A fitted model's guesses for known or invented materials:

Formula & Space group & Method & Formation energy from the elements [eV/atom] \\
\hline
Al4Ge3 & C2/m & ML-r2SCAN meta-GGA & 0.07 \\